Estimated by a model fitted to DFT

SiC, Si-site Fe with an adjacent Si vacancy carrying total charge +3, 3C by ML-r2SCAN => activation energy for migration 5.89 eV
quartz-type GeO2, Mo in interstitial configuration in the 0 charge state by estimated r2SCAN => kinetic barrier to long-range diffusion 1.29 eV
monoclinic zirconium dioxide (P2_1/c), interstitial vanadium diffusion, neutral by ML-estimated r2SCAN meta-GGA => migration barrier 2.48 eV
W, Mn_W–V_W complex, bcc by ML-predicted r2SCAN => hopping barrier for long-range diffusion 1.96 eV
GaN, Re(Ga) diffusing via V(Ga) in the -3 charge state, wurtzite by estimated r2SCAN => rate-limiting migration barrier 2.48 eV
Sc2O3, C_O–V_O pair in the -2 charge state, bixbyite by ML-predicted HSE06 => diffusion barrier 3.03 eV
CaF2, substitutional Cl on the F sublattice diffusing with a F vacancy in the +1 charge state, fluorite-type by ML-predicted r2SCAN => energy barrier for diffusion (excluding formation) 1.76 eV
bixbyite In2O3, Sb on the In site paired with a In vacancy with charge -3 by surrogate r2SCAN => diffusion barrier 2.44 eV
zinc-blende ZnTe, interstitial P atom, q = 0 by estimated r2SCAN => energy barrier for diffusion (excluding formation) 0.55 eV
HfO2 (Pca21), B_Hf–V_Hf pair [-5], polar orthorhombic by ML-estimated r2SCAN => migration barrier 2.35 eV
Ge (Fd-3m), 0 state of Hf_Ge bound to a nearest-neighbour Ge vacancy, diamond-cubic by surrogate r2SCAN => kinetic barrier to long-range diffusion 1.72 eV
BAs, interstitially diffusing Cr in the 0 charge state, zinc-blende by surrogate r2SCAN => diffusion barrier 1.43 eV
CdTe (F-43m), -1 state of mobile interstitial Br, zinc-blende by ML-estimated r2SCAN => activation energy for migration 0.81 eV
gallium monoarsenide, vanadium interstitial migration, 1+ charge state by ML-predicted r²SCAN => migration barrier 0.9 eV
SiGe, ordered as zinc blende (the real alloy is random), Ta(i), q = +3 by ML-estimated HSE06 => diffusion barrier 1.96 eV
Y2O3, interstitial Pt atom [+1], bixbyite by surrogate r2SCAN => migration barrier 1.13 eV
Rh, P_Rh-V_Rh pair, fcc by ML-estimated r2SCAN => migration enthalpy 1.37 eV
TiO2 (I41/amd), Lu hopping via vacancies, anatase, on Ti's site, paired with a vacancy of Ti, charge -5 by estimated r2SCAN => activation energy for migration 2.4 eV
YOF (R-3m), Zr_int^+4, rhombohedral by ML-estimated r2SCAN => long-range migration barrier 2.32 eV
α-quartz SiO2 (P3221, trigonal), interstitial vanadium diffusion, +1 charge state by ML-predicted r2SCAN => migration barrier 0.41 eV
HfSiO4 (I41/amd), Fe migration by the interstitial mechanism, zircon-type, charge +4 by ML-estimated r2SCAN => activation energy for migration 0.75 eV
YF3 (Pnma), Ta migration by the interstitial mechanism, orthorhombic, charge +3 by ML-r2SCAN => migration barrier 1.92 eV
Mo, vacancy-mediated Nb_Mo (V_Mo partner), bcc by surrogate r2SCAN => hopping barrier for long-range diffusion 1.49 eV
orthorhombic Si2N2O, interstitially diffusing P [+3] by ML-predicted r2SCAN => migration energy 1.36 eV
LiTaO3 (R3c), interstitial platinum diffusion, rhombohedral, charge 0 by ML-HSE06 => hopping barrier for long-range diffusion 1.31 eV
ZnSe (F-43m), mobile interstitial Hf [+1], zinc-blende by ML-predicted HSE06 => migration barrier 1.53 eV
Au, Au-site F with an adjacent Au vacancy, fcc by estimated r2SCAN => kinetic barrier to long-range diffusion 0.22 eV
TiN (Fm-3m), Cr migration by the vacancy mechanism, rock-salt, on N's site, paired with a vacancy of N by surrogate r2SCAN => diffusion barrier 3.73 eV
TaC (Fm-3m), K migration by the vacancy mechanism, rock-salt, on Ta's site, paired with a vacancy of Ta by ML-r2SCAN => activation energy for migration 4.52 eV
crystalline InGaZnO4, with Ga and Zn ordered in rows, B interstitial [-1] by estimated HSE06 => migration energy 1.66 eV
ZrSiO4 (I41/amd), C on interstitial sites in the 0 charge state, zircon-type by ML-estimated r2SCAN => migration barrier 1.58 eV
C (Fd-3m), As interstitial, q = 0, diamond-cubic by ML-r2SCAN => migration barrier 4.21 eV